Predictions of a model fitted to DFT for materials that may not exist

We ran ML-HSE06+SOC on an In0.0625Al0.375Ga0.5625Sb/GaAs1−xSbx (x = 0.375) heterostructure (substrate: GaAs(001)) (remark: this method failed a lab check) and found that its electron barrier from the first layer into the second is 0.04 eV. We ran ML-HSE06 hybrid DFT on a (110) slab of potassium monouranate (K2UO4) (space group Pbam) (from the bulk band edges) and found that its ionization potential is 4.98 eV.